Calculated results with some random noise added

- monoclinic ZrO2, Mg on the Zr site paired with Nb replacing a Zr atom: approximate HSE06 transition level for -1/-2 relative to the VBM 3.83 eV